Estimates, from a fitted model

# ML-estimated nanoindentation hardness [GPa]; ML-estimated formation enthalpy [eV/atom]; ML-estimated highest Γ-point phonon frequency [cm⁻¹]; ML-estimated bulk modulus B [GPa]
NdCo2Cd2: 2.9 -0.13 242 74
Er6MgFe5Ge4Pt7: 6.7 -0.82 276 149
CdPdSb: 2.7 -0.40 155 94
HgPt2S3: 2.4 -0.37 377 78
Sn3SAgSb6O7: 3.1 -1.04 596 47.1
Er5Ca2O6: 8 -3.06 477 119
CrOsZr: 10 -0.31 322 214
Cd3Si2O7: 6.1 -2.29 974 121
Gd2.985Nd0.015Sc1.99Cr0.01Ga3O12: 12 -3.29 743 162
Fe0.25Mn0.25Cd0.25In0.17P0.99F0.01Se3: 2.1 -0.40 487 33.6
CeC: 6.7 -0.47 655 88
Na0.9Cs0.1Br: 0.16 -1.89 153 19.1
HfNbTaCuCrC5: 17 -0.41 799 253
NiFeVCoMn (space group Fm-3m): 2.5 -0.19 297 154
Gd3Co5O12 (space group Ia-3d): 14 -2.32 724 181
Co2Re7: 9 -0.06 220 339
Co2GaC: 6.6 -0.11 645 205
C2CuSc2: 8 -0.51 960 128
WPt2O6: 11 -1.21 864 247
PdS0.9Se0.1: 3.7 -0.38 398 116
LuCoGe: 6.7 -0.70 264 125
Nb0.41Co2.59: 4.9 -0.10 297 196
FeO0.819F0.091: 5.3 -1.45 556 151
RbS8Rh5: 6.1 -0.66 418 99
CsDyGe: 1.9 -0.57 182 24.2
Ga8Te9: 0.45 -0.53 279 30.5
Nd0.9Yb0.1BO3: 8 -3.39 1292 137
Zr0.9Y0.1O1.926: 14 -3.80 742 183
C0.6Hf0.48Nb0.9Cr4.02: 12 -0.16 577 222
SnNbCd: 3.2 -0.11 230 100
HfN6: 3.1 0.07 2279 36.2
CaPb4: 0.67 -0.30 139 39.2